Estimated by a model fitted to DFT

[ML-HSE06] molybdenite (MoS2) (P63/mmc), single F interstitial adjacent to substitutional C on the S site: binding energy at E_F = the valence band's top = 0.65 eV
[ML-predicted HSE06] bixbyite In2O3 (Ia-3), Hf_In-W_In complex: fixed-charge binding energy (q = +3) = -0.53 eV
[estimated HSE06] wurtzite GaN (P63mc), Si_Ga-V_N pair: binding energy for E_F pinned at the valence band's top = -1.58 eV
[ML-estimated HSE06] wurtzite AlN, Ti_Al-Li_i pair: binding energy of the complex formed via Ti_Al(-1) + Li_i(+1) → Ti_Al–Li_i(0) = 1.18 eV
[ML-estimated HSE06] wurtzite ZnO, Cu_Zn-Ni_Zn pair: binding energy for Cu_Zn(0) + Ni_Zn(+1) → Cu_Zn–Ni_Zn(+1) = 0.2 eV
[ML-HSE06] monoclinic HfO2, Li_Hf-Mg_Hf complex: binding energy (positive if they attract) (Li_Hf(-1) + Mg_Hf(0) → Li_Hf–Mg_Hf(-1)) = 1.2 eV
[ML-predicted HSE06] diamond-cubic Ge, 1NN complex of a single Cu interstitial with the Ge monovacancy: fixed-charge binding energy for v_Ge(-1) + Cu_i(+1) → v_Ge–Cu_i(0) = 1.17 eV
[ML-estimated HSE06] monoclinic ZrO2, complex of the Zr vacancy and an extra, interstitial N atom: complex binding energy for total charge +1 = 4.06 eV
[estimated HSE06] cubic Y2O3, Fe_Y substitution next to a Ti_Y substitution: neutral binding energy = 1.23 eV
[estimated HSE06] C (Fd-3m), B_C-Re_C pair: energy lowering upon pairing, B_C(-1) + Re_C(+2) → B_C–Re_C(+1) = 2.75 eV
[ML-predicted HSE06] 4H-SiC, N on the C sublattice as a nearest neighbour of one Cr atom in an interstitial position: equilibrium binding energy at the conduction band's bottom = 1.09 eV
[surrogate HSE06] h-BN (P63/mmc), Ag_B-C_N complex: binding energy for Ag_B(0) + C_N(0) → Ag_B–C_N(0) = 1.8 eV
[surrogate HSE06] α-Al2O3, C on O's site next to In on Al's site: binding energy of the neutral pair = 0.4 eV
[estimated HSE06] zinc-blende GaAs, one B atom in place of a host Ga atom next to one C atom in place of a host Ga atom: equilibrium binding energy at mid-gap = -0.07 eV
[ML-predicted HSE06] diamond cubic Si (Fd-3m), interstitial C atom in the first coordination shell of Be at an interstitial site: binding energy (attraction positive) for Be_i(+1) + C_i(0) → Be_i–C_i(+1) = 2.2 eV
[ML-predicted HSE06] β-Ga2O3, nearest-neighbour pair of substitutional Nb on the Ga site and the Cu-on-Ga substitution: stabilization energy of the pair in Cu_Ga(-1) + Nb_Ga(+1) → Cu_Ga–Nb_Ga(0) = 1.75 eV
[surrogate HSE06] rutile SnO2 (P42/mnm), Mo_Sn-Nb_Sn complex: pair binding energy at total charge +2 = -0.2 eV
[ML-HSE06] rhombohedral LaAlO3, Ag_La-H_i complex: binding energy at E_F = the conduction band's bottom = 0.1 eV
[ML-HSE06] zinc-blende InP, Ba on In's site next to C on P's site: association energy for Ba_In(-1) + C_P(-1) → Ba_In–C_P(-2) = -0.13 eV
[surrogate HSE06] beta-Si3N4 (#176), complex of a vanadium interstitial defect and a magnesium-on-silicon substitution: pairing energy for (Mg_Si-vanadium_i)⁺¹ formed from Mg_Si⁻¹ + vanadium_i⁺² (energy cost of separating the pair) = 2.39 eV
[estimated HSE06] α-quartz SiO2, Cd atom occupying a Si site next to Zr replacing a Si atom: binding energy (positive if they attract) (between neutral defects) = 0.88 eV
[ML-HSE06] alpha-SnO, C on Sn's site next to Lu on Sn's site: equilibrium binding energy at mid-gap = 0.6 eV
[ML-estimated HSE06] sinoite (Si2N2O), nearest-neighbour pair of substitutional O on the N site and Cl substituting for O: pair binding energy (Cl_O(-1) + O_N(+1) → Cl_O–O_N(0)) = 1.71 eV
[estimated HSE06] cubic GaSb, nearest-neighbor pair of Zn at a Ga site and substitutional F on the Sb sublattice: binding energy (positive if they attract) (between neutral defects) = 0.89 eV
[ML-HSE06] hexagonal La2O3 (P-3m1), Zr at a site normally held by La immediately neighbouring one Na atom in an interstitial position: energy released by the reaction Zr_La(+1) + Na_i(+1) → Zr_La–Na_i(+2) = 0.28 eV
[ML-estimated HSE06] ZrSiO4 (I41/amd), H_i-Na_i complex: binding energy (positive if they attract) (between neutral defects) = 3.39 eV